# Estimates from a network trained on simulations for known or invented materials (not first-principles results)

crystal  space group  functional  IP [eV]
KScGa₄CSe₆(110) surface  F4̄3m  ML-r2SCAN+rVV10  5.49